Predictions of a model fitted to DFT for real and hypothetical materials (not first-principles results):

Formula, Symmetry, Theory, Maximum plasma energy ħω_p [eV]
tetragonal Hf₅Pd, P4/mmm, ML-DFT-r2SCAN, 4.26
tetragonal La₇Pd₂Zn, P4/mbm, ML-DFT-r2SCAN, 2.33
orthorhombic Nb₂NiAs, Amm2, ML-DFT-r2SCAN, 4.00
orthorhombic ordered HfGa₀.₇₅Al₀.₂₅, Pmm2, ML-DFT-r2SCAN, 5.63
orthorhombic Th₂Al₂C₃, Pnnm, ML-DFT-r2SCAN, 1.36
Y6Ti4Sn4B12Ru6Rh15, R-3m, ML-DFT-r2SCAN, 2.50
Y2Al2SnGa, Amm2, ML-DFT-r2SCAN, 4.46
ZrTiMnIn, P4mm, ML-DFT-r2SCAN, 4.08
monoclinic Ta₂V₃P₂, C2/m, ML-DFT-r2SCAN, 3.67
La4IrAu, P21/m, ML-DFT-r2SCAN, 2.75
triclinic CaRu₂Ga₃, P1, ML-DFT-r2SCAN, 2.46
monoclinic AgZn₃Al₄, C2/m, ML-DFT-r2SCAN, 9.27